NaLi₂AcBi₂ [P3̄m1]; ML-r2SCAN+rVV10 shifted to the HSE06 gap; refractive index n in the crystallographic c direction at λ = 589 nm 4.1
P4/nmm LaOBr(001) on P-3m1 Ge2Sb2Te5(0001); ML-r2SCAN+rVV10; shortest interfacial contact distance 3.7 Å
Ni₂SnO₄ [Fd3̄m]; ML-r²SCAN; highest infrared intensity among the vibrational modes 1956 km/mol
Sc₃Zn₃Ga₂ [Cmcm]; ML-r²SCAN; ε_2^inter(5 eV) 11